Lu deposited on ZnTe (001) | ML-r2SCAN | interface energy: -1.53 J/m²
TaSn2 on InAlP2(001) | ML-r2SCAN | interface energy: 0.78 J/m²
CuS deposited on SiGe (100) | ML-r2SCAN | interface energy: 0.20 J/m²
Ho deposited on β-Ga2O3 (100) | ML-r2SCAN | interface energy: -6.92 J/m²
MgY on AlN(0001) | ML-r2SCAN | interface energy: 1.05 J/m²
Ti2Ga3 deposited on Si (100) | ML-r2SCAN | interface energy: 0.83 J/m²
HfAl3 on GaSb(001) | ML-r2SCAN | interface energy: 1.09 J/m²
YRh on SiGe(001) | ML-r2SCAN | interface energy: -0.25 J/m²